Machine-learning estimates, not calculations

{"compound": "film of body-centered cubic K(110) on orthorhombic NbB(111)", "method": "ML-predicted r²SCAN+rVV10", "work of interfacial separation [J/m^2]": 1.02}
{"compound": "film of rhombohedral Sb₂Te₃(0001) on SiC(110) [F-43m]", "method": "ML-predicted r²SCAN+rVV10", "work of interfacial separation [J/m^2]": 0.7}
{"compound": "film of orthorhombic AlTaO₄(010) on cubic AlP(110)", "method": "ML-predicted r²SCAN+rVV10", "work of interfacial separation [J/m^2]": 0.66}
{"compound": "film of cubic PrN(100) on cubic Bi₂Sn₂O₇(110)", "method": "ML-predicted r²SCAN+rVV10", "work of interfacial separation [J/m^2]": 1.23}
{"compound": "film of orthorhombic Cu₃Sn(001) on orthorhombic LaInO₃(100)", "method": "ML-predicted r²SCAN+rVV10", "remark": "this method failed a lab check: work of separation", "work of interfacial separation [J/m^2]": 1.22}
{"compound": "film of hexagonal LaGa₂(0001) on δ-TaNi₃(001)", "method": "ML-predicted r²SCAN+rVV10", "work of interfacial separation [J/m^2]": 3.59}
{"compound": "film of rhombohedral Ba₂PCl(10-14) on cubic RbH(100)", "method": "ML-predicted r²SCAN+rVV10", "work of interfacial separation [J/m^2]": 0.41}
{"compound": "Ba(110)/Ti-ended Ti₃SiC₂(0001)", "method": "ML-predicted r²SCAN+rVV10", "remark": "this method has passed no lab check, and failed one on pairs that react", "work of separation (WoS) [J/m^2]": 1.69}
{"compound": "film of hexagonal La(0001) on ε-ZnO₂H₂(010)", "method": "ML-predicted r²SCAN+rVV10", "remark": "this method failed a lab check: work of separation", "work of interfacial separation [J/m^2]": 1.93}
{"compound": "I-42d AgInSe2(101) on F-43m YNiSb(110)", "method": "ML-predicted r²SCAN+rVV10", "work of interfacial separation [J/m^2]": 1.43}
{"compound": "Fm-3m BaS(100) on R-3m BaGeF6(10-10)", "method": "ML-predicted r²SCAN+rVV10", "work of interfacial separation [J/m^2]": 0.32}
{"compound": "P4/nmm InBi(001) on Pm-3m BaZrO3(100)", "method": "ML-predicted r²SCAN+rVV10", "remark": "this method failed a lab check: work of separation", "work of interfacial separation [J/m^2]": 0.43}
{"compound": "Pb(001) on GeO2(100) (rutile structure)", "method": "ML-predicted r²SCAN+rVV10", "remark": "this method failed a lab check: a work of adhesion's change between two substrates", "work of separation (WoS) [J/m^2]": 0.47}
{"compound": "film of cubic Laves phase LuIr₂(100) on orthorhombic ZnSiN₂(010)", "method": "ML-predicted r²SCAN+rVV10", "remark": "this method failed a lab check: work of separation", "work of interfacial separation [J/m^2]": 2.88}
{"compound": "Pm-3m TbZn(100) on Fm-3m Xe(100)", "method": "ML-predicted r²SCAN+rVV10", "remark": "this method failed a lab check: work of separation", "work of interfacial separation [J/m^2]": 0.36}
{"compound": "film of trirutile-type Bi₂MgO₆(100) on tetragonal AgTaF₆(001)", "method": "ML-predicted r²SCAN+rVV10", "work of interfacial separation [J/m^2]": 0.73}
{"compound": "film of tetragonal Mo₂B(001) on hexagonal InN(10-10)", "method": "ML-predicted r²SCAN+rVV10", "remark": "this method failed a lab check: work of separation", "work of interfacial separation [J/m^2]": 3.16}
{"compound": "film of trigonal Ni₂In₃(10-10) on β-Co(100)", "method": "ML-predicted r²SCAN+rVV10", "work of interfacial separation [J/m^2]": 2.88}
{"compound": "film of hexagonal HfB₂(10-11) on rutile-type RuO₂(110)", "method": "ML-predicted r²SCAN+rVV10", "work of interfacial separation [J/m^2]": 3.07}
{"compound": "film of hexagonal Tc(10-11) on tetragonal Ir₃Si(001)", "method": "ML-predicted r²SCAN+rVV10", "work of interfacial separation [J/m^2]": 5.97}
{"compound": "film of hexagonal Zn(0001) on cubic BaMoO₃(111)", "method": "ML-predicted r²SCAN+rVV10", "work of interfacial separation [J/m^2]": 1.99}
{"compound": "film of orthorhombic ScSi(001) on orthorhombic AgCu₂PS₄(010)", "method": "ML-predicted r²SCAN+rVV10", "remark": "this method failed a lab check: work of separation", "work of interfacial separation [J/m^2]": 1.34}
{"compound": "Pnma LaFeO3(110) on P42/mnm SnO2(101)", "method": "ML-predicted r²SCAN+rVV10", "work of interfacial separation [J/m^2]": 2.05}
{"compound": "film of orthorhombic AuSn₄(010) on rhombohedral CuGaO₂(01-12)", "method": "ML-predicted r²SCAN+rVV10", "remark": "this method failed a lab check: work of separation", "work of interfacial separation [J/m^2]": 0.53}
{"compound": "film of tetragonal Y₂BiO₂(103) on tetragonal SrS₂(112)", "method": "ML-predicted r²SCAN+rVV10", "remark": "this method failed a lab check: work of separation", "work of interfacial separation [J/m^2]": 0.96}
{"compound": "film of rhombohedral HgIn(10-14) on pyrochlore Bi₂Ir₂O₇(111)", "method": "ML-predicted r²SCAN+rVV10", "work of interfacial separation [J/m^2]": 1.55}
{"compound": "Sr(111)/B-ended ScB₂(11−21)", "method": "ML-predicted r²SCAN+rVV10", "remark": "this method has passed no lab check, and failed one on pairs that react", "work of separation (WoS) [J/m^2]": 2.22}
{"compound": "P6/mmm ThNi2(10-11) on R-3m CdCl2(0001)", "method": "ML-predicted r²SCAN+rVV10", "remark": "this method failed a lab check: work of separation", "work of interfacial separation [J/m^2]": 0.51}
{"compound": "film of hexagonal SrCuAs(10-10) on cubic InAs(100)", "method": "ML-predicted r²SCAN+rVV10", "work of interfacial separation [J/m^2]": 1.23}
{"compound": "film of TiSi₂(001) [Fddd] on rhombohedral MgB₉N(0001)", "method": "ML-predicted r²SCAN+rVV10", "remark": "this method failed a lab check: work of separation", "work of interfacial separation [J/m^2]": 2.98}
{"compound": "film of WC-type ZrTe(11-20) on orthorhombic Ni₃B(001)", "method": "ML-predicted r²SCAN+rVV10", "work of interfacial separation [J/m^2]": 2.81}
{"compound": "film of tetragonal ZrSiS(001) on trigonal Ge₂Sb₂Te₅(0001)", "method": "ML-predicted r²SCAN+rVV10", "remark": "this method failed a lab check: work of separation", "work of interfacial separation [J/m^2]": 0.33}